Rough figures, taken from calculations and perturbed at random

4H-SiC, complex of fluorine substituting for carbon and nitrogen replacing a carbon atom by approximate HSE06 → association energy for F_C(-1) + N_C(+1) → F_C–N_C(0) 1.68 eV
zinc-blende CdTe, nearest-neighbor pair of a Te vacancy and P at a Te site by approximate HSE06 (remark: the host may rearrange around P_Te–v_Te(-1)) → binding energy (positive if they attract) (Fermi level at the conduction band's bottom) 0.38 eV
monoclinic HfO2, Al on Hf's site next to Sr on Hf's site by approximate HSE06 (remark: the host may rearrange around Al_Hf–Sr_Hf(0); the host may rearrange around Sr_Hf(0)) → binding energy (positive if they attract) (Al_Hf(0) + Sr_Hf(0) → Al_Hf–Sr_Hf(0)) 1.66 eV
c-BN, S_N substitution paired with Si on the B site by approximate HSE06 → association energy for S_N(+1) + Si_B(0) → S_N–Si_B(+1) -0.88 eV
diamond cubic Si, single B atom replacing Si immediately neighbouring one Sb atom in place of a host Si atom by approximate HSE06 → binding energy of the 0 complex 0.91 eV
wurtzite AlN, beryllium at an aluminum site next to magnesium in place of one aluminum atom by approximate HSE06 → binding energy (positive if they attract) (Fermi level at mid-gap) -0.43 eV
zinc-blende GaSb, Te-on-Sb substitution adjacent to the Ga-on-Sb substitution by approximate HSE06 (remark: Ga_Sb(0) may not be converged) → neutral-state association energy 0.76 eV
α-Al2O3, V_O-V_O pair by approximate HSE06 (remark: v_O–v_O(-4) may not be converged; the host may rearrange around v_O–v_O(-4)) → binding energy of the pair in charge state -4 1.65 eV